A fitted model's guesses for real and hypothetical materials (not simulated directly):

ML-r2SCAN run on trigonal AlKMo2O8 in P-3m1 finished: CBM effective mass = 6.3 m_e
ML-r2SCAN+U run on orthorhombic Mn3O16TiV4 in P222 finished: CBM effective mass = 3.8 m_e
ML-r2SCAN+rVV10 run on AgGa5S8 in P-4 finished: CBM effective mass = 0.258 m_e
ML-r2SCAN run on rhombohedral ordered Ba0.5Sr0.5Na4P2 in R-3m finished: CBM effective mass = 0.251 m_e
ML-r2SCAN+rVV10 run on triclinic At2F2MgSr in P-1 finished: CBM effective mass = 0.29 m_e
ML-r2SCAN+U run on orthorhombic CrO6SrTe in Fmmm finished: CBM effective mass = 16.1 m_e
ML-r2SCAN+U+rVV10 run on trigonal AgCl6MnTl in P312 finished: CBM effective mass = 0.50 m_e
ML-r2SCAN+rVV10 run on orthorhombic S7Sb2W2 in Imm2 finished: CBM effective mass = 0.59 m_e
ML-r2SCAN run on monoclinic Pd3Se8Ta2 in C2/c finished: CBM effective mass = 0.65 m_e
ML-r2SCAN run on K3MnO3 in P21/c finished: CBM effective mass = 5.0 m_e
ML-HSE06 with spin-orbit coupling where it matters, over all directions run on hexagonal ErP3Zn3 in P6_3/mmc, carriers: electrons finished: CBM effective mass = 0.44 m_e
ML-r2SCAN+rVV10 run on monoclinic NaNp2Te6Tl3 in C2/m finished: CBM effective mass = 5.9 m_e
ML-r2SCAN run on triclinic BiLa5S7Sr in P1 finished: CBM effective mass = 0.56 m_e
ML-r2SCAN run on cubic P3YZn3 in Im-3m finished: CBM effective mass = 0.34 m_e
ML-r2SCAN run on orthorhombic BaFeNbO6Pb in Pmn2_1 finished: CBM effective mass = 4.6 m_e
ML-r2SCAN+rVV10 run on orthorhombic AgCl3KNa in Iba2 finished: CBM effective mass = 0.48 m_e
ML-r2SCAN run on Ba2SrF6 in Immm finished: CBM effective mass = 0.56 m_e
ML-r2SCAN+rVV10 run on monoclinic Ag2H6CS2N in C2/m finished: CBM effective mass = 0.50 m_e
ML-r2SCAN+rVV10 run on C15H10N4O2 in P-1 finished: CBM effective mass = 6.6 m_e
ML-r2SCAN+rVV10 run on orthorhombic Br4FFr5 in Immm finished: CBM effective mass = 0.35 m_e
ML-r2SCAN+U+rVV10 run on monoclinic CeCl16K2Mn4Na2 in P2/m finished: CBM effective mass = 36 m_e
ML-r2SCAN+U run on hexagonal CuO2Sr in P6/mmm finished: CBM effective mass = 2.26 m_e
ML-r2SCAN+rVV10 run on cubic AgI6K2Y in Fm-3m finished: CBM effective mass = 0.95 m_e
ML-r2SCAN+rVV10 run on triclinic Ag3Al2ScSe5Sr2Te3 in P-1 finished: CBM effective mass = 1.30 m_e
ML-r2SCAN run on BaSn2BrF5 in P4/nmm finished: CBM effective mass = 0.53 m_e
ML-r2SCAN+rVV10 run on Nd2MoTe3O12 in Pnma finished: CBM effective mass = 3.5 m_e
ML-r2SCAN+U run on Li2CoGaF8 in Cmmm finished: CBM effective mass = 25.9 m_e
ML-r2SCAN+rVV10 run on orthorhombic YMgPO4·6H2O in Pmn2_1 finished: CBM effective mass = 0.52 m_e
ML-r2SCAN+rVV10 run on Cs2KScBi2 in Ibam finished: CBM effective mass = 0.78 m_e
ML-r2SCAN+rVV10 run on orthorhombic BaBi3Na2Rb2Tl in Ibam finished: CBM effective mass = 0.37 m_e
ML-r2SCAN+U run on Tl7AgMo4BrCl7F16 in P-3 finished: CBM effective mass = 2.18 m_e
ML-r2SCAN+rVV10 run on orthorhombic Ba3GeSe5 in Pnma finished: CBM effective mass = 0.94 m_e